Values estimated by a neural network (not simulated directly)

Ba2NiCr6 [Amm2] by ML-DFT (r2SCAN) -> shear modulus of elasticity 22.5 GPa
rhombohedral GeZr4(PO4)6 [R-3, No. 148] by ML-DFT (r2SCAN) -> shear modulus of elasticity 44.2 GPa
triclinic Ni8FeGa3O9N3 [P1, No. 1] by ML-DFT (r2SCAN) -> shear modulus of elasticity 80 GPa
Cu5Si3 [P-3] by ML-DFT (r2SCAN) -> shear modulus of elasticity 47.1 GPa
monoclinic Ag2Al2SnS6 [C2/m, No. 12] by ML-DFT (r2SCAN) -> shear modulus of elasticity 17.6 GPa
rhombohedral Ba4Sr8CuPd [R3m, No. 160] by ML-DFT (r2SCAN) -> shear modulus of elasticity 6.9 GPa
AlO [P63/mmc] by ML-DFT (r2SCAN) -> shear modulus of elasticity 45.8 GPa
trigonal Pm8CrTe15 [P3m1, No. 156] by ML-DFT (r2SCAN) -> shear modulus of elasticity 14.1 GPa
monoclinic SrLuZrIrO6 [Pc, No. 7] by ML-DFT (r2SCAN) -> shear modulus of elasticity 73 GPa
monoclinic ordered Cs0.25Rb0.75ScSe2 [P2_1, No. 4] by ML-r²SCAN+rVV10 -> shear modulus of elasticity 19.1 GPa
Sc4HfAg5 [P4/mmm] by ML-DFT (r2SCAN) -> shear modulus of elasticity 34.7 GPa
monoclinic LaAgZnTeO6 [P2_1, No. 4] by ML-DFT (r2SCAN) -> shear modulus of elasticity 43.1 GPa